Estimates, from a fitted model

For each compound: ML-estimated volume modulus [GPa]; ML-estimated formation enthalpy [eV/atom]
MnNiSn = 90 -0.22
CsSiSN = 28.8 -1.21
KAs₂O₆ = 62 -1.62
Pd₄B₅ = 207 -0.22
TmClO4 = 53 -1.48
HoPH₄NO₄F = 52 -2.07
Cd₀.₉₅Rh₀.₀₅O = 149 -1.30
CaAl2Te4 = 28.2 -0.95
LaScTe = 57 -1.15
NaCa₀.₂Cd₀.₈Zn₂F₇ = 72 -2.75
LaFeSi₃ = 107 -0.58
CsC₂N₃ = 18.0 -0.13
Sr₂Si₃Ge₄ = 62 -0.35
AgCaNi₂F₇ = 80 -2.58
Fm3̄m CaHfCl₆ = 19.2 -2.37
BiSbTeS2 = 40.1 -0.27